According to ML-r2SCAN+rVV10, MnNb3Se6(11-20) surface [P6322] has a work function Φ of 4.88 eV.
According to ML-r2SCAN+rVV10, La4Zr3O12(0001) surface [R-3] has an ionization potential of 5.55 eV.
At the ML-r2SCAN meta-GGA level, La3NbCu(100) surface [P21/m] shows a work function Φ of 2.66 eV.
At the ML-r2SCAN meta-GGA level, Ta3W5Pt2 [P21/m] shows a ΔHf of -0.24 eV/atom.
According to ML-r2SCAN meta-GGA, Sr5Rh3 [P63/mcm] has an electron-phonon resistivity at 300 K of 65 μΩ cm.
According to ML-r2SCAN meta-GGA, Pd3Ta on amorphous ZrO2 with 7 O/nm² between them (remark: a learned potential made the glass; this method failed a lab check) has an effective workfunction Φ_eff of 5.00 eV.
According to ML-r2SCAN meta-GGA, an isolated Ag impurity in Ru [P63/mmc] has a dissolution energy from the elemental solute of 2.03 eV.
At the ML-r2SCAN meta-GGA level, Ca2As2O7(101) surface [P41212] shows an ionization potential of 6.85 eV.
At the ML model of a learned potential level, non-crystalline Ta-Si-Y-O-N (cation ratio Ta:Si:Y = 43:33:24, N/(N+O) = 0.4) shows a mass density of 5.97 g/cc.
At the ML-r2SCAN+rVV10 level, Na2Ta2Te3Se3 [Fmmm] shows an incompressibility of 28.5 GPa.
At the ML-DD-RSH-CAM with spin-orbit coupling level, MgTi2O5 [C2/m] shows an estimated electronic band gap of 5.41 eV.
At the ML-r2SCAN meta-GGA level, PrGa4Ni9Pd15 [P4/mmm] shows an incompressibility of 171 GPa.
According to ML-HSE06 hybrid DFT, a lanthanum-on-calcium substitution (LaCa) in orthorhombic KCaF3 [Pnma] (remark: further charges may be stable) has an acceptor level (−1/0) above Ev of 8.76 eV.
At the ML-r2SCAN meta-GGA level, a-HfO2 covered by Au3Ni, with 7 interfacial O atoms per nm² (remark: a learned potential made the glass) shows an unrelaxed W_sep of 2.73 J/m2.
At the ML-r2SCAN meta-GGA level, Ru solute in Ni at 650 K shows a ΔG_seg (bulk → GB) of -0.23 eV.
At the ML-r2SCAN+rVV10 with HSE06 band edges level, the Sr3SiO (010)/SrS2 (112) heterojunction shows a valence band lineup (film measured from the substrate) of 1.64 eV.